# Predictions of a model fitted to DFT (not simulated directly)

Within ML-DFT-r2SCAN, BaRh3Zn2 [P6/mmm, #191] is found to have a lowest plasmon of 10.2 eV.